Surrogate-model predictions

## Zr (0001) bonded to thortveitite-structured Y2Si2O7 (110)
estimated r2SCAN+rVV10 results
remark: this method failed a lab check: a work of adhesion's change between two substrates
separation work: 1.68 J/m2

## Ta2C (01-11) on NaHF2 (11-20)
estimated r2SCAN+rVV10 results
remark: this method failed a lab check: work of separation
ideal work of separation (W_sep): 0.8 J/m2

## Ni2Si (100) on CaMg2N2 (10-11)
estimated r2SCAN+rVV10 results
remark: this method failed a lab check: work of separation
ideal work of separation (W_sep): 2.23 J/m2

## MgB4 (101) on Ca4As2O (001)
estimated r2SCAN+rVV10 results
ideal work of separation (W_sep): 1.74 J/m2

## RhTe (10-10) on LaGaO3 (100)
estimated r2SCAN+rVV10 results
remark: this method failed a lab check: work of separation
ideal work of separation (W_sep): 0.43 J/m2

## MnTe (0001) on CaZn2P2 (0001)
estimated r2SCAN+rVV10 results
ideal work of separation (W_sep): 0.46 J/m2

## Bi2Al4O9 (010) on ZnAl2O4 (110)
estimated r2SCAN+rVV10 results
ideal work of separation (W_sep): 1.07 J/m2

## Fe (110) bonded to C-terminated antiperovskite-structured Ti3AlC (001)
estimated r2SCAN+rVV10 results
remark: this method has passed no lab check, and failed one on pairs that react
separation work: 4.01 J/m2

## Pb (111) bonded to molybdenum disilicide-structured MoSi2 (110)
estimated r2SCAN+rVV10 results
remark: this method has passed no lab check, and failed one on pairs that react
separation work: 1.45 J/m2

## ThP (100) on Sn (100)
estimated r2SCAN+rVV10 results
ideal work of separation (W_sep): 1.35 J/m2

## wurtzite CuI (10-10) on AgScSe2 (10-14)
estimated r2SCAN+rVV10 results
ideal work of separation (W_sep): 0.31 J/m2

## R-3m Ge4As2Te7(0001) on P21/m V2O5(001)
estimated r2SCAN+rVV10 results
ideal work of separation (W_sep): 0.39 J/m2

## Pm-3m RuAl(110) on Fd-3m LaMg2(111)
estimated r2SCAN+rVV10 results
ideal work of separation (W_sep): 3.02 J/m2

## YMg (111) on Ru (10-11)
estimated r2SCAN+rVV10 results
ideal work of separation (W_sep): 3.64 J/m2

## SrSn2As2 (0001) on cubic ZrO2 (111)
estimated r2SCAN+rVV10 results
remark: this method failed a lab check: work of separation
ideal work of separation (W_sep): 0.31 J/m2

## Fm-3m ScAs(100) on P-31m PbSb2O6(10-12)
estimated r2SCAN+rVV10 results
remark: this method failed a lab check: work of separation
ideal work of separation (W_sep): 1.47 J/m2